Estimates from a network trained on simulations for possibly hypothetical materials

ML-r2SCAN+rVV10 with HSE06 band edges run on 1T-TaS₂–MoTe₂ monolayer interface (remark: this method failed a lab check) finished: φBn = 1.16 eV
ML-r2SCAN+rVV10 with HSE06 band edges run on RuAl(110)–SnS₂ monolayer interface (remark: this method failed a lab check) finished: φBn = 0.77 eV
ML-r2SCAN+rVV10 with HSE06 band edges run on CoSi₂(111)–phosphorene monolayer interface (remark: this method failed a lab check) finished: φBn = 0.56 eV
ML-r2SCAN+rVV10 with HSE06 band edges run on monolayer PbI2 on Ag(111) (remark: this method failed a lab check) finished: φBn = -0.25 eV